# ML estimates for real and hypothetical materials

1. BaTiOF₄ (Pbcm): ML-r2SCAN + SOC conduction spin splitting 0 meV
2. Li2BeSiO4 (I-4): ML-r2SCAN + SOC conduction spin splitting 0 meV
3. LaSbF₈ (P2₁/m): ML-r2SCAN + SOC conduction spin splitting 0 meV
4. AcSc(AsO4)2 (I-4m2): ML-r2SCAN + SOC conduction spin splitting 0 meV
5. SrCN2 (Cmmm): ML-r2SCAN + SOC conduction spin splitting 0 meV
6. LiTlZnSe₃ (Cm): ML-r2SCAN + SOC conduction spin splitting 0 meV
7. K₂LaIrN₆ (R3̄): ML-r2SCAN + SOC conduction spin splitting 0 meV
8. KSb(PO₄)₂ (P3̄): ML-r2SCAN + SOC conduction spin splitting 0 meV
9. TiTa2O7 (P-1): ML-r2SCAN + SOC conduction spin splitting 0 meV
10. Hf2VFeCu4O14 (Pc): ML-r2SCAN + SOC conduction spin splitting 0 meV
11. Mo₂TeS₇ (P1): ML-r2SCAN + SOC conduction spin splitting 37 meV
12. C₁₅H₁₂ClF₂Nb₃O₃ (P1̄): ML-r2SCAN + SOC conduction spin splitting 0 meV
13. CsTlHg2Cl8 (R-3): ML-r2SCAN + SOC conduction spin splitting 0 meV
14. Hf₅ZnPH₁₁O₈ (P2₁/c): ML-r2SCAN + SOC conduction spin splitting 0 meV
15. LiAs₃O₈ (C2/c): ML-r2SCAN + SOC conduction spin splitting 0 meV
16. SrCd₃AgAuO₆ (Cmcm): ML-r2SCAN + SOC conduction spin splitting 0 meV
17. Fr₂BeS₂ (Ibam): ML-r2SCAN + SOC conduction spin splitting 0 meV
18. Na4MgF6 (R-3c): ML-r2SCAN + SOC conduction spin splitting 0 meV
19. SrSe₃ (P4̄2₁m): ML-r2SCAN + SOC conduction spin splitting 3 meV
20. Ba₈Zr₇TiO₂₄ (P4mm): ML-r2SCAN + SOC conduction spin splitting 0 meV
21. RbSc(SO₃)₂ (Pnma): ML-r2SCAN + SOC conduction spin splitting 0 meV
22. C₁₅H₉BrN₂O₃S (P1̄): ML-r2SCAN + SOC conduction spin splitting 0 meV
23. Li₈TeCl₆ (Fm3̄m): ML-r2SCAN + SOC conduction spin splitting 0 meV
24. NaLiCdTe₂ (R3m): ML-r2SCAN + SOC conduction spin splitting 1 meV